Ca₂CoTaO₆ (C2/m) was studied in ML-r²SCAN+U, where its hole effective mass mh* equals 4.4 mₑ.
Within ML-DFT-r2SCAN, Ca2MgCu3Po3F3 (Pna21) is found to have a hole effective mass mh* of 0.53 mₑ.